amorphous Co56Nb44 oxynitride with 38% N by ML-r2SCAN+rVV10 (remark: a learned potential made the glass) => E-modulus 114 GPa
a-IGZO (Ga:In:Zn = 44:45:11) by ML-r2SCAN+rVV10 (remark: a learned potential made the glass) => E-modulus 109 GPa
amorphous Al39Mo27Ba21Te13 oxide by ML-r2SCAN+rVV10 (remark: a learned potential made the glass) => E-modulus 54 GPa
a-P-Ta-O (cation ratio P:Ta = 59:41) by ML-r2SCAN+rVV10 (remark: a learned potential made the glass) => E-modulus 68 GPa
a-SiAlON (36.3 at.% Si, 5.4 at.% Al, 13.4 at.% O and 44.9 at.% N) by ML-r2SCAN+rVV10 (remark: a learned potential made the glass) => E-modulus 220 GPa
amorphous silicon zirconium indium oxide (Zr/(Si+Zr+In) = 0.27, In/(Si+Zr+In) = 0.13) by ML-r2SCAN+rVV10 (remark: a learned potential made the glass) => E-modulus 78 GPa
a-Ti-Zr-Hf-O (cation ratio Ti:Zr:Hf = 59:27:14) by ML-r2SCAN+rVV10 (remark: a learned potential made the glass) => E-modulus 132 GPa
a-Si-H-C-O (23 at.% H, 15 at.% C and 3 at.% O, balance Si, 2.209 g/cm3) by ML-r2SCAN+rVV10 (remark: a learned potential made the glass) => E-modulus 102 GPa
a-SiSrAlON (24.6 at.% Si, 16.7 at.% Sr, 2.6 at.% Al, 28 at.% O and 28 at.% N) by ML-r2SCAN+rVV10 (remark: a learned potential made the glass) => E-modulus 98 GPa
amorphous tantalum scandium oxide (Ta0.94Sc0.06O2.44) by ML-r2SCAN+rVV10 (remark: a learned potential made the glass) => E-modulus 92 GPa
Co-B-W-Ti metallic glass (34 at.% B, 13 at.% W and 12 at.% Ti, balance Co) by ML-DFT-r2SCAN (remark: a learned potential made the glass; the modulus is about 15% above a fully relaxed glass's) => E-modulus 231 GPa
amorphous Ge56Si44 by ML-DFT-r2SCAN (remark: a learned potential made the glass; the modulus is about 15% above a fully relaxed glass's) => E-modulus 96 GPa